# A fitted model's guesses for possibly hypothetical materials (not first-principles results)

Compound  Space group  System  Functional  Result
Zr3AlB4  Pmmm  -  ML-r2SCAN  ħω_p,min 2.92 eV
Nd₁₂ScMg₄₅  R3m  -  ML-r2SCAN  σ_abs/V for a small spherical nanoparticle in water at λ = 400–700 nm 18.2 μm²/μm³
YP₃O₉  Cc  -  ML-r2SCAN  total infrared intensity 11333 km/mol
Ba₃GdSe₄Br  Pnma  for T = 300 K  ML-r2SCAN+rVV10  Wigner coherence term as a percentage of total κ_L 16.3
Cr₃Ni₃C  Fd3̄m  -  ML-r2SCAN  σ_abs/V for a small spherical nanoparticle in water at λ = 700–1350 nm 3.83 μm²/μm³
GaRuO₂  R3̄m  -  ML-r2SCAN  luminous transmittance of a 10 nm thick film 55.8 %
Sr5PdNb36O96  Pm  -  ML-HSE06  electronic polarizability 58.5 Å³ per formula unit
Cu₂VSn  Fm3̄m  -  ML-r2SCAN  σ_abs/V for a small spherical nanoparticle in water at λ = 400–700 nm 11.8 μm²/μm³